Estimated by a model fitted to DFT

[ML-predicted HSE06] rhombohedral LaAlO3, 1NN complex of the Li-on-Al substitution with the Ge-on-Al substitution: pair binding energy (Ge_Al(+1) + Li_Al(-2) → Ge_Al–Li_Al(-1)) = 0.38 eV
[estimated r2SCAN] Si in Fd-3m, W atom at an interstitial site in the -1 charge state, diamond-cubic: long-range migration barrier = 1.5 eV
[surrogate HSE06] beta-Si3N4, complex of substitutional C on the N sublattice and substitutional Re on the Si sublattice (remark: shallow levels aren't counted): transition level above valence band (+2/+1) = 0.13 eV
[ML-estimated HSE06] Hf0.5Zr0.5O2 in hafnia's polar orthorhombic form, with Hf and Zr in alternate (001) planes, nearest-neighbor pair of titanium in place of one zirconium atom and a Mg_Hf substitution: binding energy (positive if they attract) (Fermi level at the conduction band's bottom) = -0.53 eV